# Approximate values from a learned model for real and hypothetical materials (not calculations)

At the ML-r2SCAN+rVV10 level, SnCdNa<sub>2</sub>S<sub>4</sub> in I-42m, tetragonal (at a temperature of 300 K) shows a κ<sub>L</sub> along c of 1.44 W/m·K.
At the ML-r2SCAN level, CuAl2SnSiAs5 in P1 (at 300 K) shows a κ<sub>L</sub> along c of 16.9 W/m·K.
At the ML-r2SCAN level, Mg<sub>2</sub>CN<sub>2</sub>Cl<sub>2</sub> in C2/m, monoclinic (at a temperature of 300 K) shows a κ<sub>L</sub> along c of 4.8 W/m·K.
According to ML-r2SCAN+rVV10, ordered Mg<sub>0.5</sub>Hg<sub>0.5</sub>CaSe<sub>2</sub> in I-42m, tetragonal (at a temperature of 300 K) has a κ<sub>L</sub> along c of 0.90 W/m·K.
At the ML-r2SCAN+rVV10 level, ordered K<sub>0.5</sub>Rb<sub>0.5</sub>SnGeP<sub>3</sub> in I-4, tetragonal (at a temperature of 300 K) shows a κ<sub>L</sub> along c of 0.78 W/m·K.
According to ML-r2SCAN, AgBaP in Pnma, orthorhombic (at a temperature of 300 K) has a κ<sub>L</sub> along c of 1.55 W/m·K.
According to ML-r2SCAN, Li2Ti6O13 in C2/m (at 300 K) has a κ<sub>L</sub> along c of 4.9 W/m·K.
At the ML-r2SCAN level, NpMnSbO<sub>6</sub> in P-31c, trigonal (at a temperature of 300 K) shows a κ<sub>L</sub> along c of 4.6 W/m·K.
According to ML-r2SCAN, Li6TaSe4Br3 in R3 (at 300 K) has a κ<sub>L</sub> along c of 1.68 W/m·K.
At the ML-r2SCAN+rVV10 level, Bi<sub>2</sub>S<sub>3</sub> (bismuth(III) sulfide) in R-3m, rhombohedral (at a temperature of 300 K) shows a κ<sub>L</sub> along c of 0.89 W/m·K.
According to ML-r2SCAN+rVV10, chalcopyrite ZnSiSb<sub>2</sub> (at a temperature of 300 K) has a κ<sub>L</sub> along c of 21.2 W/m·K.
According to ML-r2SCAN+rVV10, CaAl2SnS4 in P2/m (at 300 K) has a κ<sub>L</sub> along c of 1.79 W/m·K.
At the ML-r2SCAN+U level, MnAlP2O7 in C2 (at 300 K) shows a κ<sub>L</sub> along c of 3.34 W/m·K.
At the ML-r2SCAN+rVV10 level, InZnAgTe<sub>3</sub> in Cm, monoclinic (at a temperature of 300 K) shows a κ<sub>L</sub> along c of 2.20 W/m·K.
At the ML-r2SCAN level, BaBeB2O5 in C2 (at 300 K) shows a κ<sub>L</sub> along c of 2.54 W/m·K.
According to ML-r2SCAN, K2Mg(SO3)2 in R-3m (at 300 K) has a κ<sub>L</sub> along c of 1.68 W/m·K.